Estimated by a model fitted to DFT

| compound | theory | remark | work of separation [J/m²] |
|---|---|---|---|
| Sb2Se3(101) [Pnma]/Ba3As2O8(01-12) [R-3m] | ML-predicted r2SCAN+rVV10 | - | 0.34 |
| Pnma SrIn2O4(100) on P63/mmc BN(0001) | ML-predicted r2SCAN+rVV10 | - | 0.37 |
| ZrNi3(0001) [P6_3/mmc]/CuSe2(101) [Pnnm] | ML-predicted r2SCAN+rVV10 | - | 2.74 |
| LiAlO2(100) (γ-LiAlO2 structure)/Pd(001) interface | ML-predicted r2SCAN+rVV10 | this method failed a lab check: a work of adhesion's change between two substrates | 0.81 |